Surrogate-model predictions

crystal & space group & system & theory & remark & result \\
\hline
monoclinic Ga$_{2}$O$_{3}$ & - & substitutional lanthanum impurity at the gallium site paired with a substitutional fluorine impurity at the oxygen site & surrogate HSE06 & - & pairing energy ((F$_{\mathrm{O}}$-La$_{\mathrm{Ga}}$)$^{+}$ from F$_{\mathrm{O}}^{+}$ + La$_{\mathrm{Ga}}^{0}$, > 0 is attractive) 0.25 eV \\
3C-SiC & - & interstitial titanium diffusion, +3 charge state & estimated HSE06 & - & migration barrier 2.89 eV \\
wurtzite GaN & - & vanadium at an interstitial site paired with a substitutional tantalum impurity at the gallium site & ML-estimated HSE06 & - & pairing energy ((Ta$_{\mathrm{Ga}}$-vanadium$_{\mathrm{i}}$)$^{4+}$ from Ta$_{\mathrm{Ga}}^{2+}$ + vanadium$_{\mathrm{i}}^{2+}$, > 0 is attractive) -1.45 eV \\
h-BN & P63/mmc & N on B's site next to Re on B's site & ML-HSE06 & - & pairing energy (neutral defects, > 0 is attractive) 1.75 eV \\
monoclinic ZrO$_{2}$ & P2$_{1}$/c & substitutional tellurium impurity at the oxygen site paired with a substitutional tantalum impurity at the zirconium site & ML-HSE06 & - & pairing energy ((Ta$_{\mathrm{Zr}}$-Te$_{\mathrm{O}}$)$^{7+}$ from Ta$_{\mathrm{Zr}}^{+}$ + Te$_{\mathrm{O}}^{6+}$, > 0 is attractive) -0.8 eV \\
zinc-blende ZnS & - & interstitial cobalt diffusion, +1 charge state & ML-predicted r2SCAN & - & migration barrier 0.61 eV \\
quartz (SiO$_{2}$) & P3$_{2}$21 & substitutional sulfur impurity at the oxygen site paired with a substitutional arsenic impurity at the oxygen site & estimated HSE06 & - & pairing energy (neutral defects, > 0 is attractive) 0.67 eV \\
HfSiO$_{4}$ & I4$_{1}$/amd & substitutional beryllium impurity at the silicon site paired with a substitutional boron impurity at the silicon site & estimated HSE06 & shallow levels aren't counted & (2+/+) CTL above the VBM 0.06 eV \\
rock-salt MgO & - & migration of the C$_{\mathrm{O}}$–V$_{\mathrm{O}}$ pair, +2 charge state & surrogate r2SCAN & - & migration barrier 3.05 eV \\
ferroelectric orthorhombic HfO$_{2}$ & - & vanadium at an interstitial site paired with a substitutional aluminum impurity at the hafnium site & ML-estimated HSE06 & - & pairing energy ((Al$_{\mathrm{Hf}}$-vanadium$_{\mathrm{i}}$)$^{2+}$ from Al$_{\mathrm{Hf}}^{-}$ + vanadium$_{\mathrm{i}}^{3+}$, > 0 is attractive) 1.68 eV \\
α-Al$_{2}$O$_{3}$ & R-3c & copper at an interstitial site paired with a substitutional boron impurity at the aluminum site & surrogate HSE06 & shallow levels aren't counted & (+/0) CTL above the VBM 6.15 eV \\
zinc-blende GaAs & F-43m & Mg on Ga's site next to Ta on Ga's site & estimated HSE06 & shallow levels aren't counted & (+/0) CTL below the CBM 0.48 eV \\
wurtzite AlN & P63mc & As on N's site next to Mg on Al's site & ML-predicted HSE06 & shallow levels aren't counted & (2+/+) CTL above the VBM 1.03 eV \\
InGaZnO$_{4}$ & P2/m & substitutional zirconium impurity at the gallium site paired with a substitutional magnesium impurity at the indium site, atomically ordered alloy & surrogate HSE06 & - & pairing energy (neutral defects, > 0 is attractive) 2.92 eV \\
zinc-blende SiGe & F-43m & Au on Ge's site next to interstitial F, an ordered alloy & ML-predicted HSE06 & - & pairing energy (neutral defects, > 0 is attractive) 1.17 eV \\
zinc-blende CdTe & - & interstitial titanium diffusion, neutral & ML-r2SCAN & - & migration barrier 0.69 eV \\
zincite (ZnO) & - & substitutional zirconium impurity at the zinc site paired with a substitutional selenium impurity at the oxygen site & estimated HSE06 & - & pairing energy (Fermi energy at the conduction band edge, > 0 is attractive) -0.12 eV \\
C & Fd-3m & N on C's site next to interstitial Ni & surrogate HSE06 & - & pairing energy ((N$_{\mathrm{C}}$-Ni$_{\mathrm{i}}$)$^{2-}$ from N$_{\mathrm{C}}^{-}$ + Ni$_{\mathrm{i}}^{-}$, > 0 is attractive) 1.68 eV \\
HfZrO$_{4}$ & Pc & substitutional lithium impurity at the zirconium site paired with a substitutional iron impurity at the zirconium site, atomically ordered alloy & ML-HSE06 & - & pairing energy (neutral defects, > 0 is attractive) 0.63 eV \\
GeO2 & P3121 & C migration by the vacancy mechanism, α-quartz, on O's site, paired with a vacancy of O, charge +2 & estimated HSE06 & - & migration barrier 2.85 eV \\
bixbyite In$_{2}$O$_{3}$ & Ia-3 & copper at an interstitial site paired with a substitutional sulfur impurity at the oxygen site & ML-estimated HSE06 & - & pairing energy ((S$_{\mathrm{O}}$-Cu$_{\mathrm{i}}$)$^{4+}$ from S$_{\mathrm{O}}^{2+}$ + Cu$_{\mathrm{i}}^{2+}$, > 0 is attractive) -0.98 eV \\
AlAs & F-43m & Si migration by the vacancy mechanism, zinc-blende, on As's site, paired with a vacancy of As, charge +2 & surrogate HSE06 & - & migration barrier 2.3 eV \\
cassiterite (SnO$_{2}$) & - & iron at an interstitial site paired with a substitutional carbon impurity at the tin site & ML-HSE06 & shallow levels aren't counted & (3+/2+) CTL above the VBM 0.84 eV \\
diamond cubic Si & - & manganese at an interstitial site paired with chlorine on a lattice site & surrogate HSE06 & - & pairing energy ((Cl$_{\mathrm{Si}}$-Mn$_{\mathrm{i}}$)$^{2+}$ from Cl$_{\mathrm{Si}}^{+}$ + Mn$_{\mathrm{i}}^{+}$, > 0 is attractive) 1.11 eV \\
2H-MoS$_{2}$ & P6$_{3}$/mmc & substitutional lanthanum impurity at the molybdenum site paired with a substitutional carbon impurity at the molybdenum site & estimated HSE06 & shallow levels aren't counted & (+/0) CTL above the VBM 0.08 eV \\
diamond-cubic Ge & Fd-3m & Al on Ge's site next to Zn on Ge's site & ML-predicted HSE06 & shallow levels aren't counted & (2-/3-) CTL above the VBM 0.52 eV \\